Estimates for ideal, clean interfaces

surrogate r2SCAN+rVV10 predicts that InGaO₃(0001) [P6₃/mmc] deposited on KLaO₂(0001) [R3̄m] has a work of separation of 1.04 J/m².